Estimated by a model fitted to DFT

Q: What does surrogate HSE06 give for Sn at a site normally held by Ga next to an extra Cl atom between lattice sites in wurtzite GaN (remark: shallow levels aren't counted)?
A: The transition level below conduction band (+1/0) is 1.25 eV.

Q: What does ML-HSE06 give for Ba on Al's site next to interstitial O in α-Al2O3?
A: The binding energy of the pair in charge state +1 is 1.47 eV.

Q: What does ML-estimated HSE06 give for the Hf_i defect adjacent to substitutional Be on the Hf site in monoclinic HfO2 in P21/c?
A: The binding energy (attraction positive) for Be_Hf(-2) + Hf_i(+1) → Be_Hf–Hf_i(-1) is 2.25 eV.

Task: estimate the ML-HSE06 result for Mg substituting for Hf with N at an interstitial site as its nearest neighbour in Hf0.5Zr0.5O2 in hafnia's polar orthorhombic form, with Hf and Zr in alternate (001) planes (remark: shallow levels aren't counted).
Answer: position of the +2/+1 level above the VBM 1.15 eV

Task: estimate the estimated HSE06 result for S on O's site next to interstitial F in low quartz (SiO2) (remark: shallow levels aren't counted).
Answer: transition level above valence band (+2/+1) 0.43 eV

Q: What does ML-estimated HSE06 give for a K_i interstitial beside Ga in place of one Ti atom in anatase TiO2?
A: The binding energy when E_F lies at the host's own trapped hole's level is 0.14 eV.

Q: What does ML-HSE06 give for As substituting O and migrating via a O vacancy in the +3 charge state in ZrO2 in P42/nmc (tetragonal)?
A: The long-range migration barrier is 1.86 eV.

Q: What does ML-HSE06 give for the Mg_Ge-Li_i complex in α-quartz GeO2 in P3121 (remark: shallow levels aren't counted)?
A: The (+1/0) level measured from the valence band maximum is 1.77 eV.

Task: estimate the surrogate HSE06 result for the Hf_Sn-Y_Sn pair in rutile SnO2 (remark: shallow levels aren't counted).
Answer: transition level above valence band (0/-1) 0.87 eV

Q: What does estimated r2SCAN give for Mn on the C site paired with a C vacancy in the +1 charge state in SiC in F-43m (3C)?
A: The migration energy is 5.92 eV.

Task: estimate the ML-estimated r2SCAN result for Ta atom at an interstitial site with charge +2 in Ga2O3 in C2/m (β-phase).
Answer: migration barrier 1.38 eV

Q: What does ML-estimated HSE06 give for F in place of one Sb atom paired with a Sn_Ga substitution in zinc-blende GaSb in F-43m?
A: The pair binding energy at total charge -1 is 1.13 eV.

Task: estimate the surrogate r2SCAN result for Sr_Zn + V_Zn complex with charge -2 in ZnO in P63mc (wurtzite).
Answer: rate-limiting migration barrier 1.51 eV

Task: estimate the estimated HSE06 result for the Nb_B-H_i pair in cubic BN.
Answer: equilibrium binding energy at the conduction band's bottom 1.38 eV

Q: What does estimated HSE06 give for the O_Si substitutional defect immediately neighbouring the Cr_i defect in diamond cubic Si?
A: The binding energy of the 0 complex is 2.12 eV.

Q: What does surrogate HSE06 give for a complex of a C_La substitution and a vacant O site in rhombohedral perovskite LaAlO3?
A: The binding energy at E_F = the conduction band's bottom is 1.06 eV.

Task: estimate the estimated HSE06 result for a complex of interstitial Mn and the C_O substitutional defect at nearest-neighbour separation in c-In2O3 (remark: shallow levels aren't counted).
Answer: thermodynamic charge transition level (+2/+1) from the valence band 2.36 eV

Task: estimate the ML-predicted HSE06 result for a nearest-neighbor pair of an extra, interstitial F atom and a Sc_Ca substitution in fluorite CaF2 (remark: shallow levels aren't counted).
Answer: transition level for -1/-2 relative to the VBM 9.15 eV

Q: What does ML-predicted r2SCAN give for Ag substituting C and migrating via a C vacancy in TaC (rock-salt)?
A: The rate-limiting migration barrier is 4.18 eV.

Q: What does surrogate HSE06 hybrid DFT give for the complex formed by a vanadium interstitial and a substitutional oxygen impurity at the phosphorus site in zinc-blende GaP?
A: The binding energy Eb (O_P[-] + vanadium_i[+] -> (O_P-vanadium_i)[0], isolated defects minus complex) is 1.51 eV.

Q: What does ML-HSE06 give for a complex of the Fe_Al substitutional defect and the Al monovacancy at nearest-neighbour separation in wurtzite AlN in P63mc (remark: shallow levels aren't counted)?
A: The ε(0/-1) referenced to the valence band edge is 1.92 eV.

Task: estimate the ML-predicted HSE06 result for interstitial Ti atoms with charge 0 in Y2O3 in Ia-3 (bixbyite).
Answer: diffusion barrier 1.39 eV

Task: estimate the ML-estimated HSE06 result for the Be_Ge-V_Ge complex in germanium.
Answer: association energy for Be_Ge(-2) + v_Ge(-1) → Be_Ge–v_Ge(-3) 0.01 eV

Q: What does ML-estimated HSE06 give for O at a C site paired with interstitial C in C in Fd-3m?
A: The binding energy associated with O_C(+1) + C_i(0) → O_C–C_i(+1) is 4.61 eV.

Task: estimate the ML-estimated HSE06 result for a complex of F on the O site and a Ni atom at an interstitial site in MgO in Fm-3m (remark: shallow levels aren't counted).
Answer: ε(+3/+2) above the valence band maximum 1.68 eV

Task: estimate the surrogate HSE06 result for the Na_Sn substitutional defect as a nearest neighbour of a single Zr atom replacing Sn in alpha-SnO.
Answer: binding energy (positive if they attract) (Na_Sn(-1) + Zr_Sn(0) → Na_Sn–Zr_Sn(-1)) 0.01 eV

Task: estimate the ML-HSE06 result for Si on Ti's site next to Y on Ti's site in tetragonal SrTiO3 in I4/mcm.
Answer: binding energy (positive if they attract) (Fermi level at mid-gap) 0 eV

Task: estimate the ML-HSE06 result for the Ga_Ge-Mn_i pair in zinc-blende SiGe (an ordered alloy) (remark: shallow levels aren't counted).
Answer: transition level below conduction band (+1/0) 0.51 eV

Q: What does ML-estimated HSE06 give for substitutional W on the Be site paired with a single O vacancy at nearest-neighbour distance in wurtzite BeO in P63mc (remark: shallow levels aren't counted)?
A: The ε(0/-1) − E_V is 7.11 eV.

Q: What does ML-HSE06 give for a V_Al vacancy paired with the Al vacancy in cubic AlAs (remark: shallow levels aren't counted)?
A: The +1/0 level relative to the VBM is 0.12 eV.